Surrogate-model predictions.

ML-r2SCAN meta-GGA gives Cu₃Ti₇Si₃As₆ (P4/nmm) a mean sound speed of 4.0 km/s.
ML-r2SCAN meta-GGA gives CuCo₂FeC (P4/mmm) an interband ε2 (2 eV) of 18.